ML estimates for materials that may not exist (not first-principles results)

Q: What does ML-r2SCAN+rVV10 with HSE06 band edges give for a N-on-Se substitution (NSe) in hafnium diselenide (HfSe2) (P-3m1) (in the growth limit that most favours this defect) (remark: further charges may be stable)?
A: The formation energy at the VBM for charge state 0 is 1.29 eV.

Task: estimate the ML-r2SCAN with HSE06 band edges result for Co on O's site in HoTaO4 (C2/c) (in the growth that favours it most) (remark: further charges may be stable).
Answer: formation energy at the VBM for charge state 0 2.63 eV

Q: What does ML-r2SCAN with HSE06 band edges give for Se on Ba's site in BaAu2SnTe4 (C2221) (in the growth that favours it most) (remark: further charges may be stable)?
A: The formation energy at the VBM for charge state 0 is 1.37 eV.

Q: What does ML-r2SCAN+rVV10 with HSE06 band edges give for a Ta-on-In substitution (TaIn) in SnIn2MgAs4 (I-42m) (in the growth limit that most favours this defect) (remark: further charges may be stable)?
A: The formation energy at the VBM for charge state 0 is 2.45 eV.